Machine-learning estimates, not calculations

compound; method; remark; result
V3B2(100) on top of Zr2Ni(101); ML-predicted r²SCAN+rVV10; -; separation work 4.64 J/m^2
ditungsten carbide (010) on top of thallium chloride (110); ML-predicted r²SCAN+rVV10; this method failed a lab check: work of separation; separation work 1.55 J/m^2
thorium(111) on top of calcium(111); ML-predicted r²SCAN+rVV10; -; separation work 1.36 J/m^2
ScNi2(110) on top of SrSn(111); ML-predicted r²SCAN+rVV10; -; separation work 2.21 J/m^2
Co2MnSi(211) on top of rubidium oxide (111); ML-predicted r²SCAN+rVV10; this method failed a lab check: work of separation; separation work 0.68 J/m^2
Ti3AlN(110) on top of chromium monoboride (010); ML-predicted r²SCAN+rVV10; -; separation work 5.76 J/m^2
nickel diantimonide (110) on top of fcc cobalt(100); ML-predicted r²SCAN+rVV10; -; separation work 2.97 J/m^2
BaMoO3(111) on top of TiRe(111); ML-predicted r²SCAN+rVV10; -; separation work 3.39 J/m^2
BaNbO3(100) on top of CoPt(101); ML-predicted r²SCAN+rVV10; -; separation work 2.35 J/m^2
rhodium monotelluride (10-10) on top of iron platinum (001); ML-predicted r²SCAN+rVV10; -; separation work 3.06 J/m^2
platinum(111) on top of phosphorus pentoxide (100); ML-predicted r²SCAN+rVV10; this method failed a lab check: work of separation; separation work 0.31 J/m^2
palladium(001) in contact with β-YF3-structured yttrium fluoride (010); ML-predicted r²SCAN+rVV10; this method failed a lab check: a work of adhesion's change between two substrates; ideal work of separation (W_sep) 0.51 J/m^2
HfSiS(001) on top of platinum(111); ML-predicted r²SCAN+rVV10; -; separation work 1.79 J/m^2
titanium monosilicide (110) on top of Ni3Sn4(20-1); ML-predicted r²SCAN+rVV10; -; separation work 2.57 J/m^2
gold(001) in contact with WC-terminated ζ-Fe2N-structured ditungsten carbide (110); ML-predicted r²SCAN+rVV10; this method has passed no lab check, and failed one on pairs that react; ideal work of separation (W_sep) 3.06 J/m^2
nickel(110) on top of thorium(111); ML-predicted r²SCAN+rVV10; -; separation work 4.27 J/m^2
P6/mmm SrPd5(0001) on P4/nmm BiOCl(001); ML-predicted r²SCAN+rVV10; this method failed a lab check: work of separation; separation work 0.79 J/m^2
Pmmn Cu3Sn(100) on P6/mmm ZrB2(0001); ML-predicted r²SCAN+rVV10; -; separation work 3.59 J/m^2
hafnium nitride (100) on top of neodymium monotelluride (100); ML-predicted r²SCAN+rVV10; -; separation work 1.17 J/m^2
copper monotelluride (001) on top of silicon triboride (010); ML-predicted r²SCAN+rVV10; this method failed a lab check: work of separation; separation work 0.65 J/m^2
bismuth ruthenate (111) on top of barium hexafluorostannate (11-20); ML-predicted r²SCAN+rVV10; this method failed a lab check: work of separation; separation work 0.69 J/m^2
P63/mmc AlTi4N3(0001) on F-43m GaP(111)A; ML-predicted r²SCAN+rVV10; this method failed a lab check: work of separation; separation work 3.13 J/m^2
Zr5Al3C(10-11) on top of ruthenium aluminide (110); ML-predicted r²SCAN+rVV10; -; separation work 3.76 J/m^2
Zr3Ge(100) on top of LaCuO3(01-12); ML-predicted r²SCAN+rVV10; -; separation work 7.55 J/m^2
tellurium trioxide (01-12) on top of potassium peroxide (111); ML-predicted r²SCAN+rVV10; -; separation work 1.46 J/m^2
yttrium dihydride (111) on top of nickel monoaluminide (110); ML-predicted r²SCAN+rVV10; -; separation work 1.86 J/m^2
ErMg(111) on top of ZnO2H2(001); ML-predicted r²SCAN+rVV10; this method failed a lab check: work of separation; separation work 2.46 J/m^2
NdGa2(10-12) on top of cubic cadmium selenide (110); ML-predicted r²SCAN+rVV10; this method failed a lab check: work of separation; separation work 1.45 J/m^2
ErAuSn(110) on top of aluminum fluoride (10-14); ML-predicted r²SCAN+rVV10; -; separation work 1.19 J/m^2
PtAl(110) on top of silver(100); ML-predicted r²SCAN+rVV10; -; separation work 2.2 J/m^2
P6/mmm YSi2(11-20) on Fm-3m Rb2PtCl6(110); ML-predicted r²SCAN+rVV10; this method failed a lab check: work of separation; separation work 0.55 J/m^2
I-42d AgGaS2(110) on I4/mmm Rb2HgO2(101); ML-predicted r²SCAN+rVV10; -; separation work 0.32 J/m^2